Surrogate-model predictions

With ML-estimated HSE06, we obtain for a defect pair of tungsten incorporated on the hafnium sublattice and silver incorporated on the hafnium sublattice in monoclinic HfO2 (P2_1/c, monoclinic) (remark: shallow levels aren't counted) a (2+/1+) CTL above the VBM of 0.46 eV.

With estimated HSE06, we obtain for P on N's site next to Ti on Ga's site in wurtzite GaN (P63mc) an association energy (Fermi level at the valence band maximum, energy released on pairing) of -0.08 eV.

With estimated HSE06, we obtain for a defect pair of hydrogen in an interstitial position and lithium incorporated on the carbon sublattice in 4H-SiC (remark: shallow levels aren't counted) a (1-/2-) CTL above the VBM of 2.23 eV.

Calculations on a defect pair of nickel in an interstitial position and zirconium incorporated on the indium sublattice in cubic In2O3 with surrogate HSE06 yield an association energy ((Zr_In-Ni_i)^{3+} from Zr_In^{1+} + Ni_i^{2+}, energy released on pairing) of -0.83 eV.

With estimated HSE06, we obtain for Nb on Ga's site next to interstitial Li in beta-Ga2O3 (C2/m) an association energy (Fermi level at the host's own trapped hole's level, energy released on pairing) of -0.66 eV.